Machine-learning estimates for possibly hypothetical materials.

We ran ML-r2SCAN+rVV10 shifted to the HSE06 gap on Ba9Bi2Te6 (P41212) and found that its predicted onset above band gap is 0.13 eV.

When monoclinic N18H13I2Cl (C2, #5) is calculated with ML-r2SCAN+rVV10 shifted to the HSE06 gap, the predicted onset above band gap is 0.08 eV.

When orthorhombic CsHfTlBr6 (Pnma, #62) is calculated with ML-r2SCAN+rVV10 shifted to the HSE06 gap, the predicted onset above band gap is 0.10 eV.

When rhombohedral Na3P4 (R-3c, #167) is calculated with ML-r2SCAN shifted to the HSE06 gap, the predicted onset above band gap is 0.18 eV.